A fitted model's guesses for materials that may not exist (not calculations).

Within ML-r²SCAN, Mg6CuGa2 (space group P-62m) is found to have an estimated band gap of 0.00 eV. amorphous Si66B17Al17 oxide was studied in ML-r2SCAN with HSE06's shift (remark: a learned potential made the glass; this method failed a lab check), where its estimated Tauc gap equals 7.32 eV.